Machine-learning estimates, not calculations

| Compound | Functional | Remark | Result |
|---|---|---|---|
| cubic AuZn(110) grown on hexagonal NiSb(10-11) | ML-predicted r2SCAN+rVV10 | - | interface separation energy 2.3 J/m2 |
| hexagonal TaB2(10-11) grown on orthorhombic Na2PtO2(011) | ML-predicted r2SCAN+rVV10 | this method failed a lab check: work of separation | interface separation energy 0.7 J/m2 |
| cubic Co2MnSi(211) grown on hexagonal ZnO(10-10) | ML-predicted r2SCAN+rVV10 | this method failed a lab check: work of separation | interface separation energy 1.7 J/m2 |
| tetragonal CoGa3(001) grown on cubic NaI(100) | ML-predicted r2SCAN+rVV10 | this method failed a lab check: work of separation | interface separation energy 0.6 J/m2 |
| I4/mmm Bi2O2Te(112) on P63/mmc SrIn2P2(0001) | ML-predicted r2SCAN+rVV10 | - | interface separation energy 1.1 J/m2 |
| Hf(0001)/C49-structured HfSi2(111) interface | ML-predicted r2SCAN+rVV10 | this method has passed no lab check, and failed one on pairs that react | work of interfacial separation per unit area 4.1 J/m2 |
| orthorhombic YSi(111) grown on tetragonal Sn(100) | ML-predicted r2SCAN+rVV10 | - | interface separation energy 1.5 J/m2 |
| cubic Mo(100) grown on cubic ThTe(110) | ML-predicted r2SCAN+rVV10 | - | interface separation energy 3.1 J/m2 |
| cubic Ta(110) grown on tetragonal WSi2(101) | ML-predicted r2SCAN+rVV10 | - | interface separation energy 4.5 J/m2 |
| F-43m GaP(110) on Pnma SrH2(100) | ML-predicted r2SCAN+rVV10 | - | interface separation energy 1.2 J/m2 |
| trigonal TiTe2(0001) grown on rhombohedral Fe2O3(0001) | ML-predicted r2SCAN+rVV10 | this method failed a lab check: work of separation | interface separation energy 0.5 J/m2 |
| orthorhombic Ti3B4(001) grown on tetragonal Hf2Ge(211) | ML-predicted r2SCAN+rVV10 | - | interface separation energy 3.2 J/m2 |